Learned estimates of DFT results for real and hypothetical materials:

Q: What does ML-r2SCAN meta-GGA give for Ag5Pd3 (P4/mmm)?
A: The unscreened Drude plasma energy is 6.6 eV.

Q: What does ML-r2SCAN meta-GGA give for CeMg4Zn4Sn3Pt4 (F-43m)?
A: The E-modulus is 97 GPa.

Task: estimate the ML-r2SCAN meta-GGA result for Cd3Al2Si3O12 garnet.
Answer: volume per atom 10 Å³/atom

Task: estimate the ML-r2SCAN+rVV10 result for a film of BeSe(110) on HgF2(110).
Answer: dipole potential step across the interface 0.4 eV